Hf1 Ir1 Mo2 O8 in Cmmm
functional: ML-PBEsol
incompressibility: 253 GPa

Ca2 Hf1 O4 in Pbam, Mn dopant on a Hf site
functional: an ML model of the study of a defect (r2SCAN, against HSE06's band edges)
remark: further charges may be stable
formation energy of the defect with the Fermi level at mid-gap, under growth conditions that favour it: 0.70 eV

monoclinic Y2GeO5(20-1)/orthorhombic AgCu2PS4(010) heterojunction
functional: ML-r2SCAN+rVV10 with HSE06 band edges
valence-band offset (Y2GeO5 minus AgCu2PS4): -2.28 eV

Cd4 Hg1 S5(0001) in R3m, from the bulk band edges
functional: ML-r²SCAN
ionization potential: 5.90 eV

In0.3125Ga0.6875As0.5625P0.4375/In0.1875Al0.25Ga0.5625As0.875Sb0.125 on GaAs0.3125P0.6875(001)
functional: ML-HSE06 + spin-orbit coupling
remark: this method failed a lab check
conduction-band offset (In0.1875Al0.25Ga0.5625As0.875Sb0.125 minus In0.3125Ga0.6875As0.5625P0.4375): -0.02 eV

In1 Ir2 Sc3 in P4/mmm
functional: ML-r²SCAN
resistivity ρ at 300 K: 12.7 μΩ·cm

amorphous iron-molybdenum-nitrogen (74 at.% Fe, 4 at.% Mo and 22 at.% N)
functional: ML-r²SCAN
remark: a learned potential made the glass
mass per unit volume: 7.35 g/cm³

Rh1 Zn5 in P-62m
functional: ML-r²SCAN
shear modulus: 43.7 GPa

Ag3 Rb1 S2 in C2/m, Y dopant on a S site, in the growth that favours it most
functional: ML-r2SCAN with HSE06 band edges
remark: further charges may be stable
midgap formation energy: 3.57 eV

Ag1 Ge2 Hf1 O7 in C2
functional: ML-r²SCAN
remark: without LO-TO splitting
highest-frequency Γ mode without LO–TO splitting: 906 cm-1

Fe1 Mo1 O7 V1(010) in P-1, from the bulk band edges
functional: ML-HSE06
ionization potential: 8.56 eV

cubic ZrC(100) on an orthorhombic Ag2O3(010) substrate
functional: ML-r2SCAN+rVV10
remark: this method failed a lab check
work of separation: 5.09 J m-2

Cd2 Ga1 Li1 S4 in Pmn21
functional: ML-r²SCAN
enthalpy of formation: -1.00 eV atom⁻¹

a-HfO2 with a crystalline TaWC2 metal gate, with 4.5 O/nm² at the interface
functional: ML-r²SCAN
remark: a learned potential made the glass; this method failed a lab check
effective work function: 4.13 eV

amorphous IGTO (In:Ga:Sn = 45:42:13)
functional: ML-r²SCAN
remark: a learned potential made the glass
low-frequency dielectric constant: 14.2

amorphous cobalt-magnesium-iron (49 at.% Co, 35 at.% Mg and 16 at.% Fe)
functional: ML-r²SCAN
remark: a learned potential made the glass; the modulus is about 15% above a fully relaxed glass's
Young modulus: 94 GPa